Machine-learning estimates for real and hypothetical materials (not calculations):

strontium manganese arsenide (Sr2MnAs2) (space group Cmc2_1, #36) by ML-r²SCAN → mean energy of the longitudinal polar phonons 24 meV